Surrogate-model predictions

1. cubic CoAl (100) grown on monoclinic ZnAs2 (100): surrogate r2SCAN+rVV10 (remark: this method failed a lab check: work of separation) W_sep 3.1 J/m^2
2. cubic HoTl (110) grown on zinc-blende ZnTe (110): surrogate r2SCAN+rVV10 (remark: this method failed a lab check: work of separation) W_sep 1.1 J/m^2
3. perovskite NdGaO3 (100) grown on cubic BaF2 (110): surrogate r2SCAN+rVV10 W_sep 0.9 J/m^2
4. cubic CdF2 (110) grown on orthorhombic ZnGeN2 (100): surrogate r2SCAN+rVV10 W_sep 1.8 J/m^2
5. Ir(111) on Si-ended Mo3Si(110) (A15 structure): surrogate r2SCAN+rVV10 (remark: this method has passed no lab check, and failed one on pairs that react) W_sep 4.9 J/m^2
6. interface between Li (110) and Sr2TiO4 (001) (K2NiF4 type): surrogate r2SCAN+rVV10 (remark: this method failed a lab check: a work of adhesion's change between two substrates) W_sep 1 J/m^2
7. Fm-3m Cu(111) on P-4m2 HgCdTe2(112) [zincblende (110)]: surrogate r2SCAN+rVV10 (remark: this method failed a lab check: work of separation) W_sep 1.2 J/m^2
8. bcc Nb (110) grown on cubic LaZn (110): surrogate r2SCAN+rVV10 W_sep 2.7 J/m^2